Estimated by a model fitted to DFT

We ran ML-HSE06 on Mn(C) diffusing via V(C) in charge state +2 in SiC (3C) and found that its rate-limiting migration barrier is 5.93 eV.